# Values estimated by a neural network for materials that may not exist

When Li3Y4AgSe6S2 [R-3m] is calculated with ML-r2SCAN, the B_0 is 50.9 GPa.
We ran ML-HSE06+D3 on a neutral S vacancy in Sc2CS4 [R-3m] (S-rich) and found that its defect formation enthalpy ΔH_f is 2.34 eV.
When MgAlO(AsO4) [P-1] is calculated with ML-r2SCAN, the predicted E_gap is 3.93 eV.
We ran ML-r2SCAN on La5InGe2 [I4/mcm] and found that its predicted E_gap is 0.00 eV.
When Fm-3m CsF(100) on P4mm PbTiO3(100) is calculated with ML-r2SCAN+rVV10 with HSE06 band edges, the valence band discontinuity ΔE_v (positive if higher in CsF) is -2.97 eV.
We ran ML-r2SCAN on a (110)-oriented HfTa2Sb surface [P4/nmm] and found that its WF is 4.15 eV.
When a dilute solid solution of nickel in tungsten (W) [Pm-3n] is calculated with ML-r2SCAN, the E_sol relative to the pure solute element is 0.68 eV.
When AgMg(110) on NaF(001) (rock salt structure) is calculated with ML-r2SCAN+rVV10 with HSE06 band edges, the Schottky barrier Φ_n is 2.45 eV.
We ran ML-r2SCAN on a (110)-oriented BiCu3Se4 surface [Pmn21] and found that its surface formation energy is 0.26 J/m^2.
When bilayer SbI3 is calculated with ML-r2SCAN+rVV10 (remark: this method failed a lab check), the separation work is 0.192 J/m^2.
We ran ML-r2SCAN on AuZn on AlN(000-1) and found that its interfacial energy is 1.49 J/m^2.
When Nd_Ca in Ca2CdAs2 [Cmc21] is calculated with ML-HSE06 (remark: further charges may be stable; 4f levels left out), the (+1/0) defect level above the top of the valence band is 1.49 eV.
We ran ML-HSE06 on a (203)-oriented Zr4Mo7TeO32 surface [P1] (from the bulk band edges) and found that its ionization potential (IP) is 9.39 eV.
We ran ML-r2SCAN on a (0001)-oriented Y2AsI2 surface [R-3m] and found that its WF is 3.94 eV.
We ran ML-r2SCAN on Nb3Al2In4Ni27 [P63mc] and found that its Drude plasma frequency is 1.84 eV.
We ran ML-r2SCAN+U on LaCrTeS3O3 [P-31c] and found that its G-modulus is 27.9 GPa.
We ran ML-r2SCAN with HSE06's shift on amorphous Ge29Sn6Se65 (remark: a learned potential made the glass; this method failed a lab check) and found that its predicted band gap energy by the Tauc method is 1.39 eV.
We ran ML-r2SCAN on the (010) surface of Ga5Ge [Cmmm] and found that its surface formation energy is 0.39 J/m^2.
We ran ML-r2SCAN on Zr3RuGa [Fmmm] and found that its G-modulus is 38.2 GPa.
When La2PtZn7 [P-4m2] is calculated with ML-r2SCAN, the Drude plasma frequency is 4.35 eV.
When Fe2(PO4)3 [R-3c] is calculated with ML-r2SCAN+U (remark: without LO-TO splitting), the highest Γ-point phonon frequency is 1090 cm⁻¹.
We ran ML-r2SCAN+rVV10 with HSE06 band edges on the Mo5Si3 (110)/Cu2SiS3 (010) interface (remark: this method failed a lab check) and found that its Schottky barrier Φ_n is 1.44 eV.
When a MgTi2O5 (110)/SiC (100) [F-43m] junction, fit 2 is calculated with ML-r2SCAN+rVV10 (remark: this method failed a lab check), the interface separation energy is 2.46 J/m^2.
When the (11-20) surface of SrCaNiZn [R3m] is calculated with ML-r2SCAN, the WF is 2.85 eV.
When Mg4IrPtSn2 [P-6m2] is calculated with ML-r2SCAN, the Drude plasma frequency is 4.62 eV.
When Li3TiF7 [Cm] is calculated with ML-r2SCAN, the static dielectric constant is 8.0.
When melt-quenched amorphous 81SiO2–10.7Al2O3–8.3La2O3 (mol%) is calculated with ML-r2SCAN (remark: a learned potential made the glass), the formation energy E_f is -3.07 eV/atom.
We ran ML-r2SCAN+rVV10 on Mo (110) in contact with MoSi2 (001) (molybdenum disilicide type) (remark: this method failed a lab check) and found that its work of interfacial separation per unit area is 4.75 J/m^2.
When a (101)-oriented LiIn3Sb2Te2 surface [P-4m2] is calculated with ML-r2SCAN+rVV10, the surface formation energy is 0.52 J/m^2.
When a neutral Sr vacancy in SrS3 [P-421m] (Sr-rich) is calculated with ML-r2SCAN+rVV10, the defect formation enthalpy ΔH_f is 6.66 eV.
When LiBe2LaSe4 [Pc] is calculated with ML-r2SCAN, the ion-clamped dielectric constant (r²SCAN) is 6.20.
We ran ML-r2SCAN on Ta2VB2 [P4/mbm] and found that its E_form is -0.77 eV/atom.